Properties predicted by machine learning (not calculations)

With ML-r2SCAN, we obtain for amorphous Te<sub>26.8</sub>Ge<sub>5</sub>Ta<sub>1.3</sub>O<sub>66.9</sub> (remark: a learned potential made the glass) a zero-frequency dielectric constant of 20.1. With ML-r2SCAN, we obtain for amorphous N:H (48 at.% N and 52 at.% H, mass density 2.680 g cm⁻³) (remark: a learned potential made the glass) a zero-frequency dielectric constant of 7.16.